These calculated values have been blurred a little, so none is exact

SiC [P63mc], interstitial Ni atom in charge state 0, 4H / approximate HSE06 / migration barrier (within the (0 0 1) plane): 2.02 eV
HfO2, interstitial Br atom in the -1 charge state, polar orthorhombic / approximate r2SCAN (remark: In r2SCAN a form with the displaced host atom further from the guest, or the host further rearranged, lies up to 0.3 eV below the lowest compact form) / diffusion barrier (along [0 0 1]): 0.78 eV
beta-Ga2O3, N on O's site next to Zn on Ga's site / approximate HSE06 (remark: N_O–Zn_Ga(+1) is lower with its parts further apart; N_O–Zn_Ga(+1) has rearranged away from the named sites; the host may rearrange around N_O–Zn_Ga(+1)) / +2/+1 charge-state transition energy above the VBM: 0.91 eV